The numbers that follow are not calculations or measurements: all are machine-learned estimates of what the specified method would give. Some random noise has been added.

For Mo(110) in contact with orthorhombic perovskite-type LaScO3(001) across an interface containing Ti at a dose of 2.1e14 cm^-2 (remark: this method failed a lab check: a work of adhesion's change between two substrates), the ML-estimated r2SCAN+rVV10 relaxed work of adhesion is 1.8 J/m2.
According to ML-estimated r2SCAN, the interfacial segregation energy (energy at the preferred interface site, taking the semiconductor interior as zero) for the Se-on-Si substitution at the interface that Si(001) forms with Pt3In (remark: an idealized interface) equals -1.3 eV.
When Nb2O5(111) (B-type pentoxide structure) covered first with 9.9e14 atoms/cm² of C and then with Os(0001) (remark: this method failed a lab check: a work of adhesion's change between two substrates) is treated with ML-estimated r2SCAN+rVV10, the work of separation is 1.7 J/m2.
The ML-estimated HSE06 result for the neutral-state binding energy of an adsorbed S atom taken up by a vacancy on the W sublattice in monolayer WSe2 is about 1.54 eV.
Method: ML-estimated r2SCAN+rVV10; property: relaxed film-substrate work of separation; structure: the interface between Pb(001) and Al-ended Ti2AlN(0001) (211 MAX structure) containing N impurities at 1.2e15 cm⁻² (remark: this method has passed no lab check, and failed one on pairs that react); value: 1.05 J/m2.
If you need the binding energy (neutral pair relative to its separate neutral parts, positive if bound) for SiC (P63mc) containing a single Cu interstitial and Sr at a site normally held by Si as nearest neighbours, ML-estimated HSE06 gives 2.8 eV.
